A fitted model's guesses (not first-principles results):

Formula; Space group; Method; Remark; Result
Sr5P3O12F(0001) [P63/m] with a GaAs(110) [F-43m] overlayer; -; ML-r2SCAN+rVV10 with HSE06 band edges; -; valence offset (film less substrate) 3.25 eV
Lu2Mn4V3O15; Pnma; ML-PBEsol+U; -; electronic permittivity 5.65
melt-quenched amorphous Hf0.73Ta0.27O2.135; -; ML-r2SCAN with HSE06's shift; "a learned potential made the glass; this method failed a lab check"; predicted Tauc gap 4.95 eV
amorphous Bi23As11Si12Se54; -; ML-r2SCAN+rVV10; a learned potential made the glass; Young's modulus 18.1 GPa